Approximate values: calculated results with some random noise added.

Approximate r²SCAN+rVV10 with HSE06 band edges predicts the conduction band offset of SnSe2 with respect to HfNBr for the 2D heterostructure SnSe2/HfNBr to be -0.91 eV.
For reference, the approximate r²SCAN+rVV10 with HSE06 band edges valence band offset of ZrNI with respect to CdPSe3 for CdPSe3 on ZrNI (remark: this method failed a lab check: barrier for holes) is 0.43 eV.
Going by approximate r²SCAN with HSE06 band edges, the n-type Schottky barrier height for the SiGe(110)–TaPt3 interface (remark: this method failed its lab check) should be about 0.40 eV.
System: SiO2(100) (P4_12_12) grown on Ga2AsP(100) [zincblende (110)]; functional: approximate r²SCAN+rVV10 with HSE06 band edges; valence band offset of SiO2 with respect to Ga2AsP: -3.13 eV.
For the P-doped a-Ti0.50(Si,Ge)0.50 contact on Si0.5Ge0.5 (sample 11, dopant on Si site 1 in the film, next to 2 Ge + 2 Si), approximate HSE06 (Ansatz, unrelaxed) gives the E_seg relative to the bulk as about -1.1 eV.
When the complex formed by a vacant O site and H in an interstitial position in cubic Y2O3 (Ia-3, cubic) (remark: the atom fills the vacancy) is treated with approximate HSE06, the transition level (-/+) below E_c is about 0.86 eV.
With exchange and correlation described by approximate r²SCAN+rVV10, the W_sep for P3121 GeO2(10-11) on R-3m BaTiF6(01-12) is about 0.57 J m-2.
With the approximate HSE06 + spin-orbit coupling functional, the valence band offset of GaSb with respect to InAs0.75Sb0.25 for the junction between GaSb and InAs1−xSbx (x = 0.25), (001) orientation, at the in-plane lattice constant of GaSb works out to 0.4 eV.
In approximate r2SCAN, the grain boundary segregation free energy associated with H-doped Rh at 750 K is -0.16 eV.
In approximate r²SCAN+rVV10 with HSE06 band edges, the valence band offset of InSe with respect to BiTeI associated with the 2D heterostructure BiTeI/InSe (remark: this method failed a lab check: barrier for holes) is -0.11 eV.
Evaluating the valence band offset of WTeS with respect to InSe for the 2D heterostructure InSe/WTeS (remark: this method failed a lab check: barrier for holes) with approximate r²SCAN+rVV10 with HSE06 band edges gives about 0.30 eV.
Property: valence band offset of MoTe2 with respect to WSeTe; system: the 2D heterostructure WSeTe/MoTe2 (remark: this method failed a lab check: barrier for holes); approximate r²SCAN+rVV10 with HSE06 band edges value: about -0.77 eV.
Note that the approximate r²SCAN+rVV10 with HSE06 band edges conduction band offset of Ba2ZrS4 with respect to CaO2 for I4/mmm Ba2ZrS4(001) on I4/mmm CaO2(001) is -2.54 eV.
For the transition level (2-/0) above E_v of the complex formed by substitutional Ca on the Y site and substitutional Ge on the Y site in bixbyite Y2O3, approximate HSE06 yields 4.2 eV.
For the complex formed by substitutional Li on the Al site and substitutional Li on the Al site in AlN (remark: the host may rearrange around Li_Al–Li_Al(0); Li_Al–Li_Al can rearrange into a lower defect), we find the approximate HSE06 E_b (neutral pair from neutral constituents, isolated defects minus complex) to be 0.89 eV.
[approximate r²SCAN (Ansatz, on a learned potential's structure, mesh ang: 32)] The grain boundary segregation energy per defect for a Σ17(530) grain boundary in Mo with its roomy atom taken out and its tight atom taken out is -2.17 eV.
The conduction band offset of CdCl2 with respect to MoSe2 for the 2D heterostructure CdCl2/MoSe2, according to approximate r²SCAN+rVV10 with HSE06 band edges, is 0.53 eV.
